Surrogate-model predictions

- theta-alumina, Mn-Y pair (Mn_i–Y_Al): ML-estimated DFT-HSE06 (remark: shallow levels aren't counted) (3+/2+) defect level above the top of the valence band 1.13 eV
- baddeleyite (zirconia), F-S pair (F_i–S_O): ML-DFT-HSE06 (remark: shallow levels aren't counted) (5+/3+) defect level above the top of the valence band 1.18 eV
- 4H-silicon carbide, In-Ga pair (In_Si–Ga_Si): surrogate DFT-HSE06 (remark: shallow levels aren't counted) (0/1-) defect level above the top of the valence band 0.37 eV
- HfSiO4 in I41/amd, Sc on Hf's site next to interstitial H: surrogate DFT-HSE06 (remark: shallow levels aren't counted) (1+/0) defect level above the top of the valence band 0.1 eV
- diamond cubic silicon in Fd-3m, No. 227, Cl-Bi pair (Cl_i–Bi_Si): estimated DFT-HSE06 (remark: shallow levels aren't counted) (2+/0) defect level above the top of the valence band 0.61 eV
- wurtzite GaN in P63mc, I on N's site next to Sc on Ga's site: estimated DFT-HSE06 (remark: shallow levels aren't counted) (2+/0) defect level above the top of the valence band 2.91 eV
- monoclinic HfO2 in P21/c, Sc on Hf's site next to interstitial Mn: ML-estimated DFT-HSE06 (remark: shallow levels aren't counted) (1+/0) defect level above the top of the valence band 3.05 eV
- zinc-blende GaAs in F-43m, F on As's site next to interstitial Be: surrogate DFT-HSE06 (remark: shallow levels aren't counted) (2+/0) defect level above the top of the valence band 0.56 eV
- wurtzite aluminum nitride, P-Mn pair (P_N–Mn_Al): ML-DFT-HSE06 (remark: shallow levels aren't counted) (2+/1+) defect level above the top of the valence band 1.01 eV